# Learned estimates of DFT results for materials that may not exist (not calculations)

Calculations on the orthorhombic La₂Rh₃Ge (111) surface (space group #25) with ML-BEEF-vdW, on RPBE's structures yield an adsorption energy of H by BEEF-vdW of -0.60 eV.